# Values estimated by a neural network for known or invented materials (not calculations)

When the (11-20) Ba2Ta3Cu3Au surface in R-3 is calculated with ML-RPBE, the RPBE adsorption energy of CO is -2.11 eV. We ran ML-r2SCAN+rVV10 on the (1 2 1) LuLaS3 surface in Pnma and found that its E_vac − E_VBM is 5.96 eV.